According to ML-HSE06, hexagonal ordered K₀.₆Na₀.₄InCl₂ in P6₃mc, No. 186 has a predicted E_gap of 3.2 eV.
According to ML-HSE06, monoclinic LuHfO₃Br in P2₁/c, No. 14 has a predicted E_gap of 5.5 eV.
At the ML-HSE06 level, monoclinic PbBi₂MgO₆ in Pc, No. 7 shows a predicted E_gap of 2.9 eV.
At the ML-HSE06 level, triclinic C₁₈H₁₇FO₂S in P1̄, No. 2 shows a predicted E_gap of 4.1 eV.
According to ML-DD-r²SCANH with spin-orbit coupling, triclinic C₁₀H₉NO₆ in P1̄, No. 2 has a predicted E_gap of 5.2 eV.
According to ML-HSE06, tetragonal La₃SmThO₄Te in P4mm, No. 99 (remark: 4f levels left out) has a predicted E_gap of 0.0 eV.
According to ML-HSE06, rhombohedral La₈GeSe₄S₃ in R3̄m, No. 166 has a predicted E_gap of 0.0 eV.
According to ML-HSEsol, orthorhombic Cs₁₀AsSbSe₈Cl₄ in Imm2, No. 44 has a predicted E_gap of 2.4 eV.
At the ML-HSE06 level, Nb3O7F in Pnma shows a predicted E_gap of 3.7 eV.
According to ML-HSE06, trigonal La₈Sc₇HfO₂₄ in P3̄, No. 147 has a predicted E_gap of 0.1 eV.
According to ML-HSE06, orthorhombic CsInGeO₅ in Pnma, No. 62 has a predicted E_gap of 4.0 eV.
According to ML-HSE06, orthorhombic FeHf₄NbO₁₂ in P2₁2₁2, No. 18 has a predicted E_gap of 3.9 eV.
According to ML-G0W0 with spin-orbit coupling, orthorhombic La₂MgBe₄O₉ in Pnma, No. 62 has a predicted E_gap of 5.3 eV.
At the ML-HSE06 level, triclinic Mn₃F₁₀ in P1̄, No. 2 shows a predicted E_gap of 1.9 eV.
At the ML-HSE06 level, tetragonal KNaAgBr₃ in P4̄m2, No. 115 shows a predicted E_gap of 3.4 eV.
According to ML-HSE06, trigonal In₆Mo₆Se₁₃S₂ in P3̄m1, No. 164 has a predicted E_gap of 0.9 eV.
According to ML-HSE06, (NS2)(AsF6) in C2/m has a predicted E_gap of 3.6 eV.
According to ML-HSE06, monoclinic Te₃W₄SO₂₄ in Pc, No. 7 has a predicted E_gap of 2.9 eV.
At the ML-HSE06 level, Ta2MoN5 in P2/c shows a predicted E_gap of 0.0 eV.
At the ML-HSE06 level, monoclinic BaCuN₂F₁₁ in C2/c, No. 15 shows a predicted E_gap of 3.7 eV.
According to ML-HSE06, Rb2Tl2PbBr6 in C2/m has a predicted E_gap of 3.7 eV.
According to ML-HSE06, Nb2SeSBr2 in Imm2 has a predicted E_gap of 1.0 eV.
According to ML-HSE06, monoclinic Sr₂Ag₂Se₃ in C2/m, No. 12 has a predicted E_gap of 1.6 eV.
According to ML-GW (G0W0 from HSE06), NiSnTe3 in R-3 has a predicted E_gap of 0.3 eV.